# Properties predicted by machine learning for known or invented materials (not calculations)

1. Sr2ZrO4 (space group I4/mmm), Zr on Sr's site: ML-DD-RSH-CAM (remark: further charges may be stable) (1+/0) thermodynamic transition level above the valence band edge 5.8 eV
2. CsOH (space group Pnma), S on the O site: ML-hybrid DFT (HSE06) (remark: further charges may be stable) (1+/0) thermodynamic transition level above the valence band edge 1.2 eV
3. PbS (space group Fm3̄m), Bi on the Pb site: ML-r²SCAN+rVV10 with HSE06 band edges (remark: further charges may be stable) (1+/0) thermodynamic transition level above the valence band edge 0.8 eV
4. stibiocolumbite (NbSbO₄), W on the Nb site: ML-DD-RSH-CAM (remark: further charges may be stable) (1+/0) thermodynamic transition level above the valence band edge 3.1 eV
5. ZrMgN₂ (space group R3̄m), O on the N site: ML-r²SCAN with HSE06 band edges (remark: further charges may be stable) (1+/0) thermodynamic transition level above the valence band edge 2.0 eV
6. B3AlTe6 (space group R-3), interstitial Te: ML-hybrid DFT (HSE06) (remark: further charges may be stable) (1+/0) thermodynamic transition level above the valence band edge 0.4 eV
7. NbKOI₄ (space group C2), Mo on the Nb site: ML-hybrid DFT (HSE06) (remark: further charges may be stable) (1+/0) thermodynamic transition level above the valence band edge 0.5 eV
8. ZnCuLiGeO₄ (space group Pc), missing Cu atom: ML-hybrid DFT (HSE06) (remark: further charges may be stable) (1+/0) thermodynamic transition level above the valence band edge 0.0 eV
9. GaAs (space group P6₃mc), Co on the Ga site: ML-r²SCAN with HSE06 band edges (remark: further charges may be stable) (1+/0) thermodynamic transition level above the valence band edge 0.0 eV
10. Cs₃LaSb₃ (space group R3̄), Zr on the La site: ML-DD-RSH-CAM (remark: further charges may be stable) (1+/0) thermodynamic transition level above the valence band edge 1.0 eV
11. BaAu2GeSe4 (space group C2221), K on Ba's site: ML-r²SCAN+rVV10 with HSE06 band edges (remark: further charges may be stable) (1+/0) thermodynamic transition level above the valence band edge 0.0 eV
12. CuLiO (space group I4/mmm), Mg on the Cu site: ML-hybrid DFT (HSE06) (remark: further charges may be stable) (1+/0) thermodynamic transition level above the valence band edge 1.9 eV
13. FeAsS (space group P2₁/c), Au interstitial defect: ML-r²SCAN with HSE06 band edges (remark: further charges may be stable) (1+/0) thermodynamic transition level above the valence band edge 1.0 eV
14. CaZrO3 (space group R-3), Zr on Ca's site: ML-hybrid DFT (HSE06) (remark: further charges may be stable) (1+/0) thermodynamic transition level above the valence band edge 5.5 eV
15. La₄CaP₄S (space group R3m), Ti on the La site: ML-r²SCAN+rVV10 with HSE06 band edges (remark: further charges may be stable) (1+/0) thermodynamic transition level above the valence band edge 0.6 eV
16. KPr2AgS4 (space group P1), interstitial Pr: ML-hybrid DFT (HSE06) (remark: further charges may be stable; 4f levels left out) (1+/0) thermodynamic transition level above the valence band edge 2.2 eV